Compound; Symmetry; Method; Elastic tensor component C33 [GPa]
CrNb3Se6; P-1; ML-DFT-r2SCAN; 128
Cs2AuPSe4; Pbcm; ML-r²SCAN+rVV10; 26
YCa3Sn2; Immm; ML-DFT-r2SCAN; 79
SrRhPtZn2; P4/nmm; ML-DFT-r2SCAN; 136
Hf3NiPdPtAl3; R3m; ML-DFT-r2SCAN; 234
Mg4Ag5In; P4/mmm; ML-DFT-r2SCAN; 88
BaAu2GeSeO3; P1; ML-r²SCAN+rVV10; 61
Pt8AlGe6As; Pm; ML-DFT-r2SCAN; 243